Estimated by a model fitted to DFT

At the ML-estimated HSE level, Vac(C)-mediated Bi(C) diffusion in hexagonal SiC (silicon carbide) in P6_3mc (4H, q=-2) shows a migration barrier of 4.24 eV.